Within ML-DD-RSH-CAM, a missing N atom in tetragonal GaYN2 in I-42d (remark: further charges may be stable) is found to have an E(0/+) - E_VBM of 2.9 eV.

Within ML-r2SCAN with HSE06 band edges, an interstitial H atom in monoclinic Sc2SnTe4 in C2/m (remark: further charges may be stable) is found to have an E(0/+) - E_VBM of 0.3 eV.

Within ML-DD-RSH-CAM, a native O interstitial in monoclinic Ba3IrO6 in P2_1/c (remark: further charges may be stable) is found to have an E(0/+) - E_VBM of 1.4 eV.

Within ML-DD-RSH-CAM, In incorporated on the Cd sublattice in orthorhombic Cu2CdGeS4 in Pmn2_1 (remark: further charges may be stable) is found to have an E(0/+) - E_VBM of 2.1 eV.

A N-on-Si antisite in monoclinic Ba2GaSiN in P2_1/m was studied in ML-HSE06 (remark: further charges may be stable), where its E(0/+) - E_VBM equals 0.4 eV.

F incorporated on the Se sublattice in hexagonal WSeS in P-6m2 was studied in ML-HSE06 (remark: further charges may be stable), where its E(0/+) - E_VBM equals 0.9 eV.

Within ML-DD-RSH-CAM, Zr incorporated on the Tm sublattice in monoclinic TmVO4 in P2/c (remark: further charges may be stable; 4f levels left out) is found to have an E(0/+) - E_VBM of 3.0 eV.

Within ML-HSE06, Al incorporated on the Zn sublattice in tetragonal ZnBeSe2 in I-42d (remark: further charges may be stable) is found to have an E(0/+) - E_VBM of 3.3 eV.

Within ML-HSE06, a Sn-on-Be antisite in tetragonal Ag2BeSnTe4 in I-4 (remark: further charges may be stable) is found to have an E(0/+) - E_VBM of 0.6 eV.

Within ML-DD-RSH-CAM, N incorporated on the S sublattice in triclinic Sc2S3 in P-1 (remark: further charges may be stable) is found to have an E(0/+) - E_VBM of 0.4 eV.

A missing S atom in triclinic LiGeS2 in P-1 was studied in ML-DD-RSH-CAM (remark: further charges may be stable), where its E(0/+) - E_VBM equals 1.1 eV.

Within ML-HSE06, F on O's site in NdMoO4Br in P-1 (remark: further charges may be stable; 4f levels left out) is found to have an E(0/+) - E_VBM of 1.9 eV.

A native Ce interstitial in trigonal CeThO4 in P-3m1 was studied in ML-HSE06 (remark: further charges may be stable), where its E(0/+) - E_VBM equals 3.3 eV.

Ga on Al's site in AgCd2AlTe4 in I-42m was studied in ML-HSE06 (remark: further charges may be stable), where its E(0/+) - E_VBM equals 0.0 eV.

Within ML-HSE06, Cl incorporated on the O sublattice in monoclinic MgTi2O2(PO4)2 in P2_1/c (remark: further charges may be stable) is found to have an E(0/+) - E_VBM of 3.7 eV.

Within ML-DD-RSH-CAM, a Mg-on-Co antisite in rhombohedral Mg2Co3CrS8 in R-3m (remark: further charges may be stable) is found to have an E(0/+) - E_VBM of 0.3 eV.

Within ML-HSE06, Nd incorporated on the Np sublattice in hexagonal Rb3CeNp2S6 in P-6m2 (remark: further charges may be stable; 4f levels left out) is found to have an E(0/+) - E_VBM of 0.8 eV.

A native La interstitial in trigonal LaScNpO6 in P-31c was studied in ML-HSE06 (remark: further charges may be stable), where its E(0/+) - E_VBM equals 3.0 eV.

Within ML-r2SCAN with HSE06 band edges, Zr incorporated on the Sc sublattice in monoclinic Sc4SiO8 in C2/m (remark: further charges may be stable) is found to have an E(0/+) - E_VBM of 4.8 eV.

Within ML-r2SCAN with HSE06 band edges, Ge incorporated on the Ga sublattice in monoclinic La2GaN3 in C2/c (remark: further charges may be stable) is found to have an E(0/+) - E_VBM of 2.6 eV.

Within ML-HSE06, Si on Y's site in Y2(CO3)3 in I213 (remark: further charges may be stable) is found to have an E(0/+) - E_VBM of 5.0 eV.

Within ML-HSE06, N incorporated on the O sublattice in monoclinic RbNb3O8 in P2_1/m (remark: further charges may be stable) is found to have an E(0/+) - E_VBM of 1.4 eV.

F incorporated on the O sublattice in rhombohedral Ga2O3 in R-3c was studied in ML-DD-RSH-CAM (remark: further charges may be stable), where its E(0/+) - E_VBM equals 5.9 eV.

An interstitial H atom in tetragonal ordered Zr0.5Ti0.5O2 in I4_1/a was studied in ML-r2SCAN with HSE06 band edges (remark: further charges may be stable), where its E(0/+) - E_VBM equals 3.9 eV.

Y incorporated on the Ba sublattice in orthorhombic Ba2Sn in Pnma was studied in ML-HSE06 (remark: further charges may be stable), where its E(0/+) - E_VBM equals 0.3 eV.

Within ML-r2SCAN with HSE06 band edges, Br incorporated on the O sublattice in triclinic Au3ScO6 in P-1 (remark: further charges may be stable) is found to have an E(0/+) - E_VBM of 1.7 eV.

Within ML-DD-RSH-CAM, Fe incorporated on the Sn sublattice in tetragonal MgSnN2 in I-42d (remark: further charges may be stable) is found to have an E(0/+) - E_VBM of 0.7 eV.

Within ML-r2SCAN with HSE06 band edges, Ce on Li's site in LiPrO2 in P21/c (remark: further charges may be stable; 4f levels left out) is found to have an E(0/+) - E_VBM of 4.1 eV.

Within ML-HSE06, Se on As's site in CdAs2 in I4122 (remark: further charges may be stable) is found to have an E(0/+) - E_VBM of 0.9 eV.

Within ML-HSE06, an In-on-Se antisite in rhombohedral Sc3InSe6 in R3 (remark: further charges may be stable) is found to have an E(0/+) - E_VBM of 1.6 eV.

Within ML-r2SCAN with HSE06 band edges, a native H interstitial in triclinic C38H38O2 in P1 (remark: further charges may be stable) is found to have an E(0/+) - E_VBM of 1.6 eV.

Within ML-DD-RSH-CAM, Na incorporated on the Li sublattice in rhombohedral LiNbO3 in R3c (remark: further charges may be stable) is found to have an E(0/+) - E_VBM of 2.3 eV.